tetragonal Nb$_{5}$Te$_{4}$ (110)/orthorhombic LaBO$_{3}$ (011) contact / ML-r2SCAN+rVV10 with HSE06 band edges (remark: this method failed a lab check) / Schottky barrier to the conduction band: 3.38 eV